Estimates for ideal, clean interfaces

{"compound": "cubic RuAl (111) grown on tetragonal NbGa3 (001)", "method": "surrogate r2SCAN+rVV10", "work of separation per unit area [J/m²]": 4.25}
{"compound": "cubic YbIn (110) grown on cubic LuMg (110)", "method": "surrogate r2SCAN+rVV10", "work of separation per unit area [J/m²]": 2.35}
{"compound": "monoclinic Cu6Sn5 (001) grown on tetragonal ZrSiS (001)", "method": "surrogate r2SCAN+rVV10", "work of separation per unit area [J/m²]": 0.81}
{"compound": "cubic Rb2O (111) grown on orthorhombic BaSiO3 (001)", "method": "surrogate r2SCAN+rVV10", "work of separation per unit area [J/m²]": 0.48}
{"compound": "orthorhombic NiSi (111) grown on tetragonal SrGa4 (112)", "method": "surrogate r2SCAN+rVV10", "work of separation per unit area [J/m²]": 2.26}
{"compound": "orthorhombic Ag3Sn (021) grown on hexagonal YCu5 (10-10)", "method": "surrogate r2SCAN+rVV10", "work of separation per unit area [J/m²]": 2.31}
{"compound": "orthorhombic Ru5Si3 (010) grown on orthorhombic Rb2Se3 (010)", "method": "surrogate r2SCAN+rVV10", "remark": "this method failed a lab check: work of separation", "work of separation per unit area [J/m²]": 1.15}
{"compound": "tetragonal MnPt (001) grown on hexagonal Pt2Si3 (10-10)", "method": "surrogate r2SCAN+rVV10", "work of separation per unit area [J/m²]": 3.24}
{"compound": "hexagonal V2AlC (0001) grown on rhombohedral ZnTiO3 (0001)", "method": "surrogate r2SCAN+rVV10", "remark": "this method failed a lab check: work of separation", "work of separation per unit area [J/m²]": 3.07}
{"compound": "I4/mcm TiSb2(112) on Cmcm CrB(021)", "method": "surrogate r2SCAN+rVV10", "work of separation per unit area [J/m²]": 3.9}
{"compound": "Fm-3m Ir(111) on P-3m1 CaMg2N2(0001)", "method": "surrogate r2SCAN+rVV10", "remark": "this method failed a lab check: work of separation", "work of separation per unit area [J/m²]": 2.05}
{"compound": "tetragonal BaO2 (110) grown on hexagonal CdSe (10-10)", "method": "surrogate r2SCAN+rVV10", "work of separation per unit area [J/m²]": 0.47}
{"compound": "orthorhombic SrNbO3 (100) grown on rhombohedral Ba2NF (10-14)", "method": "surrogate r2SCAN+rVV10", "remark": "this method failed a lab check: work of separation", "work of separation per unit area [J/m²]": 1.57}
{"compound": "rhombohedral CdCN2 (01-12) grown on orthorhombic Gd3GaO6 (110)", "method": "surrogate r2SCAN+rVV10", "work of separation per unit area [J/m²]": 1.19}
{"compound": "tetragonal TaNi2 (110) grown on tetragonal CaWO4 (001)", "method": "surrogate r2SCAN+rVV10", "remark": "this method failed a lab check: work of separation", "work of separation per unit area [J/m²]": 1.84}
{"compound": "orthorhombic HfSi (001) grown on tetragonal MnIr (112)", "method": "surrogate r2SCAN+rVV10", "work of separation per unit area [J/m²]": 3.87}